Rough figures, taken from calculations and perturbed at random

rutile GeO2 [P42/mnm], N on O's site next to interstitial H | approximate DFT-HSE06 | binding energy (positive if they attract) (N_O(0) + H_i(+1) → N_O–H_i(+1)): 0.09 eV
HfZrO4 [Pc], Al on Zr's site next to C on O's site, an ordered alloy | approximate DFT-HSE06 (remark: the host may rearrange around C_O(+4)) | binding energy (positive if they attract) (Al_Zr(-1) + C_O(+4) → Al_Zr–C_O(+3)): 2.5 eV
hexagonal GaN, (Fe_Ga–As_N) defect complex | approximate DFT-HSE06 | transition level above valence band (+2/+1): 0.13 eV
monoclinic HfO2, (N_i–Nb_Hf) defect complex | approximate DFT-HSE06 (remark: Nb_Hf–N_i can rearrange into a lower defect; N_i can rearrange into a lower defect) | binding energy (positive if they attract) (Nb_Hf(+1) + N_i(+3) → Nb_Hf–N_i(+4)): 0.14 eV
diamond cubic Si [Fd-3m], (Pt_Si–In_Si) defect complex | approximate DFT-HSE06 | transition level below conduction band (0/-1): 0.09 eV
monoclinic Ga2O3, (Si_Ga–Be_Ga) defect complex | approximate DFT-HSE06 | binding energy (positive if they attract) (between neutral defects): 3.81 eV
A-type La2O3, (N_O–Ge_La) defect complex | approximate DFT-HSE06 | transition level above valence band (+2/0): 2.02 eV
cubic Sc2O3 [Ia-3], Zr_Sc defect | approximate DFT-HSE06 | transition level above valence band (+1/-1): 5.05 eV
4H-SiC, (C_i–S_C) defect complex | approximate DFT-HSE06 (remark: S_C–C_i(0) has rearranged away from the named sites) | binding energy (positive if they attract) (S_C(+1) + C_i(-1) → S_C–C_i(0)): 2.64 eV
monoclinic ZrO2, (V_Zr–Cl_O) defect complex | approximate DFT-HSE06 (remark: Cl_O–v_Zr can rearrange into a lower defect) | transition level above valence band (-1/-3): 1.83 eV
TiO2 [P4_2/mnm], diffusion of interstitial Ta, rutile, +5 charge state | approximate DFT-HSE06 (remark: r2SCAN's barrier changed by -0.34 eV from the smaller supercell to the larger, so it may not be converged in the cell's size; In r2SCAN another form that isn't compact lies up to 0.2 eV below the one that the barrier counts from) | migration barrier (within the (0 0 1) plane): 1.16 eV
α-quartz SiO2 [P3_221], (P_Si–N_O) defect complex | approximate DFT-HSE06 (remark: the host may rearrange around N_O–P_Si(-2)) | binding energy (positive if they attract) (N_O(-1) + P_Si(-1) → N_O–P_Si(-2)): -0.31 eV